Learned estimates of DFT results for materials that may not exist:

Q: What does ML-r²SCAN with HSE06's shift give for a-Ge₃₁Te₃₀S₃₉ (at.%) (remark: a learned potential made the glass; this method failed a lab check)?
A: The predicted Tauc gap is 0.98 eV.

Task: estimate the ML-r²SCAN result for the ZrRu/Si(100) interface.
Answer: interface energy 0.55 J/m²

Q: What does ML-r²SCAN with HSE06 band edges give for N on Se's site in GeIrSe (space group P21) (in the growth that favours it most) (remark: further charges may be stable)?
A: The formation energy with Fermi level in mid gap is 3.41 eV.

Q: What does ML-r²SCAN give for KNa₂UN₃ (space group P3₁)?
A: The mean linear thermal expansion at 300 K is 17.0 ppm/K.

Q: What does ML-r²SCAN with HSE06 band edges give for the point defect Gd_Zn in zinc pyrovanadate (Zn₂V₂O₇) (space group C2/c) (remark: further charges may be stable; 4f levels left out)?
A: The transition level above valence band (+1/0) is 3.08 eV.

Task: estimate the ML-r²SCAN+rVV10 result for P63/mmc Ti3AlC2(0001) on Fm-3m Rh(100) (remark: this method failed a lab check).
Answer: work of separation 6.20 J/m²

Task: estimate the ML-r²SCAN result for Co₄SiP₃ (space group Pm).
Answer: predicted band gap 0.00 eV

Q: What does ML-r²SCAN+rVV10 give for Ga at infinite dilution in bismuth (Bi) (space group R-3m)?
A: The heat of solution from its element is 0.59 eV.

Task: estimate the ML-HSE result for Ra₃CaRuO₆ (space group R-3c).
Answer: electronic permittivity 4.36

Q: What does ML-r²SCAN+rVV10, quasi-harmonic to first order give for CdCsAsO (space group P3m1)?
A: The mean linear thermal expansion at 300 K by r2SCAN is 17.5 10⁻⁶/K.

Task: estimate the ML-r²SCAN+D4 result for Nb₈BiTe₄N₆Cl₁₀F₆ (space group Pc).
Answer: predicted band gap 0.12 eV

Task: estimate the ML-r²SCAN+rVV10 result for YMn₃O₅ (space group P6₃/mmc) (temperature: 300).
Answer: mean lattice thermal conductivity with one isotope of each element at 300 K by the Boltzmann equation in r2SCAN 7.5 W/(m K)